Ti6YN9 in R-3 / ML-DFT (PBEsol) / bulk modulus 203 GPa
SnGa2Fe in P4_2/mnm / ML-r2SCAN meta-GGA / bulk modulus 82 GPa